README: all listed values are machine-learned estimates of what the stated method would give and should not be cited as calculations or measurements. Some random noise has been added.

Surrogate r²SCAN | the AuCu (relaxed from COD 9004223)/Ge(110) heterointerface hosting the Nb_i defect (remark: an idealized interface) | dopant segregation energy (positive if the dopant prefers the semiconductor interior to every interface site) | -1.82 eV
The surrogate HSE06 value of the binding energy (neutral pair from neutral constituents, > 0 is attractive) for In on Si's site next to interstitial Fe in zinc-blende SiGe (F-43m, an ordered alloy) is about 1.2 eV.
For zircon-structured YVO4(100) coated with Ir(001), with 3/4 ML of Cl at the boundary (remark: not checked against measurements), the impurity-modified work of separation at the surrogate r²SCAN level of theory is about 0.0 J m-2.
For a system consisting of S at an interstitial site at the junction of a-Mg0.8Al0.2O1.1 and Si(001) (remark: an idealized interface; a learned potential made the glass), the surrogate r²SCAN interface segregation energy (lowest-energy interface site minus semiconductor bulk site) is about -2.26 eV.
The surrogate HSE06 value of the complex binding energy for neutral pair from neutral constituents (energy cost of separating the pair) for the (As_Si + S_Si) complex in silicon (Si) is 1.07 eV.
